compound	space group	system	method	specific surface energy [J/m²]
tetragonal MnPt4Zn3	#123	(103) surface	ML-DFT (r2SCAN)	1.71
monoclinic Zr5TaC6	#12	(10-1) surface	ML-DFT (r2SCAN)	1.69
rhombohedral Ca3Ga2O6	#148	(11-20) surface	ML-DFT (r2SCAN)	1.03
rhombohedral AgGa(CO3)2	#148	(0001) surface	ML-r²SCAN+rVV10	0.63